Estimates for ideal, clean interfaces

Task: estimate the ML-predicted r²SCAN+rVV10 result for hexagonal Ti2InN(0001) on rhombohedral Ba2PCl(0001) (remark: this method failed a lab check: work of separation).
Answer: work of separation 1.02 J/m²

Q: What does ML-predicted r²SCAN+rVV10 give for Im-3m Mo(110) on Pnma CaZrO3(100) (remark: this method failed a lab check: work of separation)?
A: The work of separation is 2.12 J/m².

Q: What does ML-predicted r²SCAN+rVV10 give for rhombohedral RbNdSe2(10-11) on monoclinic HfO2(10-1)?
A: The work of separation is 0.88 J/m².

Task: estimate the ML-predicted r²SCAN+rVV10 result for orthorhombic Y3Ge5(010) on tetragonal BaAl2Te4(100) (remark: this method failed a lab check: work of separation).
Answer: work of separation 0.52 J/m²